{"compound": "Sr3YLuBi4O12", "space_group": "R-3c, no. 167", "method": "ML-r2SCAN meta-GGA", "remark": "without LO-TO splitting", "highest optical phonon frequency at Γ [cm^-1]": 658}
{"compound": "CdAlAsTe", "space_group": "Pmn2_1, no. 31", "system": "temperature: 300", "method": "ML-r2SCAN meta-GGA", "average LTC at 300 K excluding isotope scattering, from r2SCAN Boltzmann transport calculations [W/mK]": 6.6}
{"compound": "Li3SbSe4", "space_group": "Pmn2_1, no. 31", "method": "ML-r²SCANh", "remark": "without LO-TO splitting", "highest optical phonon frequency at Γ [cm^-1]": 363}
{"compound": "Mn2ZrSe4", "space_group": "C2/m", "method": "ML-r²SCAN+rVV10", "formation energy per atom [eV atom⁻¹]": -1.17}
{"compound": "Ba-Au-Ga compound BaAu2Ga", "space_group": "Pnma, no. 62", "method": "ML-r2SCAN meta-GGA", "compression modulus [GPa]": 59}
{"compound": "glassy Ge18Sb27Se37Te18", "method": "ML-r²SCAN+rVV10", "remark": "a learned potential made the glass", "energy of formation [eV atom⁻¹]": -0.09}
{"compound": "Li4O(O2)", "space_group": "Pm, no. 6", "system": "(001) face, from the bulk band edges", "method": "ML-r2SCAN meta-GGA", "VBM depth below vacuum [eV]": 3.70}
{"compound": "Li2SiS3", "space_group": "Cmc2_1, no. 36", "system": "(100) face", "method": "ML-r²SCAN+rVV10", "VBM depth below vacuum [eV]": 6.14}
{"compound": "KCl(110) (rock salt structure) with a Tl(0001) overlayer", "method": "ML-r²SCAN+rVV10", "remark": "this method failed a lab check", "work of separation [J/m^2]": 0.26}
{"compound": "PtTa/Al2O3", "method": "ML-r2SCAN meta-GGA", "remark": "a learned potential made the glass", "work of separation W_sep without relaxation [J/m^2]": 2.43}
{"compound": "1L ZrS3 contacted by AuAl2(111)", "method": "ML-r²SCAN+rVV10 with HSE06 band edges", "remark": "this method failed a lab check", "n-type barrier height [eV]": 0.18}
{"compound": "6H-SiC(000-1) covered by ZrNi3", "method": "ML-r²SCAN with HSE06 band edges", "remark": "this method failed a lab check", "n-type barrier height [eV]": 1.13}